Rough figures, taken from calculations and perturbed at random.

The approximate r2SCAN+rVV10 with HSE06 band edges functional places the ΔE_c (BN relative to WSTe) for BN on WSTe at about 1.99 eV.
Estimated ΔE_c (CdI2 relative to MoS2) for 1L-CdI2/1L-MoS2 (approximate r2SCAN+rVV10 with HSE06 band edges): about 0.2 eV.
The approximate r2SCAN+rVV10 with HSE06 band edges functional places the ΔE_c (SnSb2Te4 relative to Bi2Te2S) for 1L-SnSb2Te4/1L-Bi2Te2S (remark: unreliable, as it has next to no gap) at 0.81 eV.
Here the ΔE_c (WSTe relative to PdS2) for WSTe on PdS2 is given by approximate r2SCAN+rVV10 with HSE06 band edges as 1.36 eV.
Evaluating the ΔE_c (PtSeS relative to PtSe2) for PtSeS on PtSe2 with approximate r2SCAN+rVV10 with HSE06 band edges gives about -0.26 eV.
[approximate r2SCAN+rVV10 with HSE06 band edges] The ΔE_c (MoSeTe relative to WS2) for 1L-MoSeTe/1L-WS2 is 1.0 eV.
